Co3CdNa5F14 (Pa-3) by ML-r2SCAN+U shifted to the HSE06 gap => energy at which direct absorption first reaches 10 per micrometre 6.3 eV
C28H24O4S4 (P-1) by ML-r2SCAN+rVV10 shifted to the HSE06 gap => energy at which direct absorption first reaches 10 per micrometre 3.8 eV
InBiSeO6 (P-31c) by ML-r2SCAN shifted to the HSE06 gap => energy at which direct absorption first reaches 10 per micrometre 3.9 eV
C14H8Mn2MoN12 (P-1) by ML-r2SCAN+rVV10 shifted to the HSE06 gap => energy at which direct absorption first reaches 10 per micrometre 4.0 eV
Zn2NpO10V2 (C2/m) by ML-r2SCAN shifted to the HSE06 gap => energy at which direct absorption first reaches 10 per micrometre 4.8 eV
CeCdBa2S5 (Cmc2_1) by ML-r2SCAN+rVV10 shifted to the HSE06 gap => energy at which direct absorption first reaches 10 per micrometre 2.8 eV
Rb2PtBr3I (P-4b2) by ML-r2SCAN+rVV10 shifted to the HSE06 gap => energy at which direct absorption first reaches 10 per micrometre 4.3 eV
In4Sr2K3Sb3O17 (P2_1/c) by ML-r2SCAN shifted to the HSE06 gap => energy at which direct absorption first reaches 10 per micrometre 4.7 eV